Surrogate-model predictions

fluorite-type NiSi2, Pt(Si) diffusing via V(Si); surrogate r2SCAN; rate-limiting migration barrier 1.83 eV
Ga2O3, -1 state of P on the Ga site paired with a Ga vacancy, β-phase; ML-estimated r2SCAN; energy barrier for diffusion (excluding formation) 3.65 eV
SiC (F-43m), Mo migration by the vacancy mechanism, 3C, on Si's site, paired with a vacancy of Si, charge +1; ML-estimated r2SCAN; migration barrier 5.64 eV
rhombohedral LaAlO3, Au atom at an interstitial site [+3]; estimated r2SCAN; migration energy 2.16 eV
SiGe (F-43m), Zr in interstitial configuration carrying total charge +4, ordered zinc-blende; ML-predicted r2SCAN; rate-limiting migration barrier 1.81 eV
WS2 (P63/mmc), As_int in charge state 0, bulk 2H; estimated HSE06; migration energy 0.82 eV
cuprite Cu2O, As_int carrying total charge -1; ML-estimated r2SCAN; migration barrier 0.64 eV
ZrO2 (P42/nmc), Te_O–V_O pair, q = 0, tetragonal; surrogate HSE06; hopping barrier for long-range diffusion 3.19 eV
zinc-blende GaSb, Au(i) [+1]; ML-estimated r2SCAN; migration enthalpy 0.34 eV
MoS2 (P63/mmc), migration of interstitial strontium, bulk 2H, charge +2; ML-r2SCAN; hopping barrier for long-range diffusion 1.48 eV
TiC (Fm-3m), vacancy-mediated Ba diffusion, rock-salt, on Ti's site, paired with a vacancy of Ti; ML-estimated r2SCAN; migration enthalpy 5.03 eV
Si2N2O (Cmc21), C_N–V_N complex [0], orthorhombic; ML-predicted r2SCAN; diffusion barrier 4.58 eV
Si (Fd-3m), +3 state of Bi atom at an interstitial site, diamond-cubic; surrogate r2SCAN; migration enthalpy 1.49 eV
Sc2O3 (Ia-3), vacancy-mediated Mo diffusion, bixbyite, on Sc's site, paired with a vacancy of Sc, charge 0; ML-estimated r2SCAN; migration energy 3.19 eV
ZnS (F-43m), Zr(i), q = +3, zinc-blende; ML-predicted r2SCAN; energy barrier for diffusion (excluding formation) 1.46 eV
NiSi, Li_Si–V_Si complex, orthorhombic; ML-predicted r2SCAN; migration barrier 1.56 eV
GeO2 (P42/mnm), boron migration by the interstitial mechanism, rutile, charge +3; estimated HSE06; hopping barrier for long-range diffusion 1.02 eV
BAs (F-43m), mobile interstitial Sr, q = +2, zinc-blende; surrogate r2SCAN; rate-limiting migration barrier 1.94 eV
rutile SnO2, diffusing As interstitials carrying total charge -1; ML-estimated r2SCAN; migration enthalpy 0.89 eV
AlAs (F-43m), C_As-V_As pair in charge state +2, zinc-blende; surrogate HSE06; migration energy 2.38 eV
polar orthorhombic HfO2, interstitially diffusing Ti, q = +3; ML-predicted r2SCAN; kinetic barrier to long-range diffusion 2.72 eV
YOF, Ti in interstitial configuration in charge state +3, rhombohedral; ML-predicted r2SCAN; migration energy 2.03 eV
TiO2 (I41/amd), Zn_Ti with a neighbouring V_Ti in the -6 charge state, anatase; estimated r2SCAN; kinetic barrier to long-range diffusion 2.06 eV
zinc-blende GaP, +4 state of the interstitial Hf atom; surrogate r2SCAN; rate-limiting migration barrier 2.28 eV